Neural-network predictions for materials that may not exist (not calculations):

Formula, Symmetry, Theory, Remark, Result
lithium cobalt fluoride (Li₂Co₃F₈), "C2/m, no. 12", ML-r2SCAN+U and HSE06, -, static dielectric constant κ 5.23
"interface of LaAl₀.₂₅Y₀.₇₅O₃ with AgSbO₃, pseudomorphic on LaLuO₃(001)", -, an ML model of a dielectric-dependent hybrid + spin-orbit coupling, this method failed a lab check, ΔE_v (LaAl₀.₂₅Y₀.₇₅O₃ relative to AgSbO₃) -0.64 eV
W19MoSi4, P-43n, ML-HSE06 hybrid DFT, -, estimated bandgap energy 0.00 eV
intermetallic Ti₂ZnIr₂, "Cmcm, no. 63", ML-r2SCAN+rVV10, -, K_0 211 GPa